Machine-learning estimates, not calculations

{"compound": "Si-I", "system": "Br-on-Si substitution in the first coordination shell of C on the Si sublattice", "method": "surrogate HSE06", "remark": "shallow levels aren't counted", "+1/0 thermodynamic level (from VBM) [eV]": 0.89}
{"compound": "zinc-blende GaSb", "system": "Mo on Ga's site next to P on Ga's site", "method": "ML-predicted HSE06", "remark": "shallow levels aren't counted", "ε(+1/0) above the valence band maximum [eV]": 0.53}
{"compound": "wurtzite GaN", "space_group": "P63mc", "system": "Cr at an interstitial site paired with a single C atom replacing Ga at nearest-neighbour distance", "method": "ML-estimated HSE06", "remark": "shallow levels aren't counted", "+2/+1 thermodynamic level (from VBM) [eV]": 1.81}
{"compound": "monoclinic HfO2", "system": "nearest-neighbour configuration of the Si_O substitutional defect and an interstitial N atom", "method": "ML-HSE06", "remark": "shallow levels aren't counted", "thermodynamic -3/-5 level above the valence band [eV]": 4.56}
{"compound": "CaF2", "space_group": "Fm-3m", "system": "N substituting for F with a single Ti atom replacing Ca as its nearest neighbour", "method": "surrogate HSE06", "remark": "shallow levels aren't counted", "transition level above valence band (+4/+3) [eV]": 1.58}
{"compound": "4H-SiC", "system": "Sr at a site normally held by Si as a nearest neighbour of the B-on-C substitution", "method": "ML-HSE06", "remark": "shallow levels aren't counted", "transition level above valence band (+3/+1) [eV]": 0.05}
{"compound": "hexagonal BN", "system": "Cl_N substitutional defect directly beside a single Na atom replacing B", "method": "estimated HSE06", "remark": "shallow levels aren't counted", "thermodynamic 0/-1 level above the valence band [eV]": 4.21}
{"compound": "monoclinic ZrO2", "space_group": "P21/c", "system": "complex of substitutional Mg on the Zr sublattice and Y on the Zr site", "method": "estimated HSE06", "remark": "shallow levels aren't counted", "ε(-1/-3) referenced to the valence band edge [eV]": 1.7}